These calculated values have been blurred a little, so none is exact.

The approximate HSE06+SOC number for the conduction band offset E$_{c}$(In$_{0.125}$Ga$_{0.875}$As$_{0.625}$Sb$_{0.375}$) − E$_{c}$(AlAs$_{0.3125}$Sb$_{0.6875}$) of the interface of AlSb$_{0.6875}$As$_{0.3125}$ with In$_{0.125}$Ga$_{0.875}$As$_{0.625}$Sb$_{0.375}$ on a (001) InP substrate is about -0.63 eV.
Estimated valence band offset E$_{v}$(β-Al$_{1.25}$In$_{0.25}$Ga$_{0.5}$O$_{3}$) − E$_{v}$(β-AlGaO$_{3}$) for the interface of β-Al$_{1.25}$In$_{0.25}$Ga$_{0.5}$O$_{3}$ with β-AlGaO$_{3}$ on a (010) β-Ga$_{2}$O$_{3}$ substrate (remark: this method failed a lab check: barrier for holes) (approximate dielectric-dependent hybrid+SOC): 0.0 eV.
Our approximate r²SCAN estimate of the energy of segregation to the interface from within GaN for beryllium substituted for aluminum or gallium at the interface between Al$_{0.25}$Ga$_{0.75}$N and the GaN(0001) substrate (2.85×10¹⁴ per cm²) is about 0.01 eV.
This section concerns indium replacing germanium or silicon at the interface of Si$_{0.5}$Ge$_{0.5}$ grown on (001)-oriented germanium (1.55×10¹⁴ per cm²) (remark: the alloy is an ordered stand-in), whose solute partitioning energy from germanium into Si$_{0.5}$Ge$_{0.5}$ in approximate r²SCAN is 0.21 eV.
System: the 2D heterostructure HfSe$_{2}$/PtS$_{2}$; functional: approximate r2SCAN+rVV10 with HSE06 band edges; conduction band offset E$_{c}$(HfSe$_{2}$) − E$_{c}$(PtS$_{2}$): about -0.75 eV.
Turning to a complex of substitutional F on the O site and substitutional Zn on the Al site (F$_{O}$–Zn$_{Al}$) in α-Al$_{2}$O$_{3}$, the approximate HSE association energy for neutral defects (positive means attraction) amounts to about 8.03 eV.
Applied to Sc migration by the vacancy mechanism in GaSb (F-43m, zinc-blende, on Ga's site, paired with a vacancy of Ga, charge -3), approximate HSE gives the highest transition-state energy among solute hops as about 0.5 eV.
We report the approximate r²SCAN ΔE$_{seg}$ (bulk Ge → interface) for S in place of Ge or Si at the interface of Si0.5Ge0.5 on Ge(001) (0.78×10¹⁴ per cm²) (remark: the alloy is an ordered stand-in) as about -0.18 eV.
Approximate r²SCAN puts the upper limit on E$_{mig}$ for 3D diffusion for diffusion of interstitial Ge in Al$_{5}$O$_{12}$Y$_{3}$ (Ia$\bar{3}$d, garnet, charge state +2) at 0.97 eV.
What does approximate r²SCAN give for the energy of segregation to the interface from within Si$_{0.75}$Ge$_{0.25}$ of C in place of Ge or Si at the interface of Si0.75Ge0.25 on Si(001) (0.42×10¹⁴ per cm²) (remark: the alloy is an ordered stand-in)? -0.07 eV.
The approximate r²SCAN value of the association energy for (V$_{Si}$-Li$_{i}$)$^{0}$ formed from V$_{Si}^{-}$ + Li$_{i}^{+}$ (positive means attraction) for a vacancy of Si next to interstitial Li in diamond cubic Si (Fd-3m) (remark: the atom fills the vacancy) is about 1.3 eV.
